formula  theory  remark  result
amorphous Ta₀.₇₅Hf₀.₂₅O₂.₃₇₅  ML-r²SCAN  a learned potential made the glass  static dielectric constant 18.3
TaNi₂Te₃ (2L)  ML-r²SCAN+rVV10  this method failed a lab check  work of separation 0.354 J/m²